Estimated by a model fitted to DFT

crystal, method, remark, interface separation energy [J m-2]
P63/mmc C(0001) grown on Cmcm TaB(001), ML-estimated r2SCAN+rVV10, -, 1.11
I4/mmm TiAl3(112) on Pm-3m SmRh(110), ML-estimated r2SCAN+rVV10, -, 2.88
P-4m2 InGaAs2(100) [zincblende (110)] on R-3m Ba2NF(10-14), ML-estimated r2SCAN+rVV10, -, 0.9
I4/mmm TaNi2(112) grown on Pm-3m Sr3BiN(110), ML-estimated r2SCAN+rVV10, this method failed a lab check: work of separation, 2.88
P4/mmm TiAl(101) grown on R-3 ZnSnF6(01-12), ML-estimated r2SCAN+rVV10, this method failed a lab check: work of separation, 2.84
P4/mmm TaRu(110) on P63/mmc AuSn(0001), ML-estimated r2SCAN+rVV10, -, 2.92
Fm-3m Ag(111) grown on P-3m1 ZrSe2(0001), ML-estimated r2SCAN+rVV10, this method failed a lab check: work of separation, 0.81
P6/mmm ZrB2(0001) grown on Pm-3m SrMg(111), ML-estimated r2SCAN+rVV10, -, 2.93